# Neural-network predictions for real and hypothetical materials

Within ML-r2SCAN+rVV10, RbMg₃ZnAs₃ (Pmm2) is found to have a valence-band hole effective mass of 0.8 m0. Vacancy-mediated hydrogen self-diffusion in Li₈SnH₆O₁₂ (P2₁3) (ion charge: 2, path: the easiest) was studied in ML-HSE06 on a learned potential's paths, where its activation energy for migration equals 0.7 eV. YCa₆Zn (Amm2) was studied in ML-r²SCAN, where its formation energy from the elements equals 0.0 eV per atom. Ti(0001) on rock salt-type CaO(110) was studied in ML-r2SCAN+rVV10 with HSE06 band edges, where its electron Schottky barrier equals 1.1 eV. a body-centered cubic Ta(110)/tetragonal Pr₂O₂Te(102) Schottky contact was studied in ML-r2SCAN+rVV10 with HSE06 band edges (remark: this method failed a lab check; 4f levels left out), where its electron Schottky barrier equals 0.5 eV. ScTa₃GaB₉ (P3̄m1) was studied in ML-PBEsol, where its ρ(300 K) equals 12 micro-ohm cm. AuBe₂BTe₄ (P3₁21) (temperature: 300) was studied in ML-r²SCAN, where its mean κ_lat at 300 K with no phonon–isotope scattering (r2SCAN phonon BTE) equals 1.8 W/m-K. Within an ML model of a dielectric-dependent hybrid + spin-orbit coupling, LaGaO3/La0.5Bi0.5ScO3 on SrTiO3(001) (remark: this method failed a lab check) is found to have a conduction band offset (La₀.₅Bi₀.₅ScO₃ relative to LaGaO₃) of -1.0 eV.